Estimated by a model fitted to DFT

cubic ScPt3(110)/tetragonal ZrAl3(101) was studied in estimated r2SCAN+rVV10, where its work per unit area to separate the interface into two free surfaces equals 4.76 J/m2.
Fm-3m Ag(111) on P213 RhSi(111) was studied in estimated r2SCAN+rVV10, where its work per unit area to separate the interface into two free surfaces equals 2.36 J/m2.